Q: What does ML-r2SCAN shifted to the HSE06 gap give for rhombohedral RbPrO2 (rubidium praseodymium oxide) (R-3m)?
A: The V-number is 35.

Q: What does ML-DFT-r2SCAN give for tetragonal intermetallic CaNi2Cu2 (I4/mmm)?
A: The resistivity–mean free path product along the worst axis is 17 ×10⁻¹⁶ Ω m².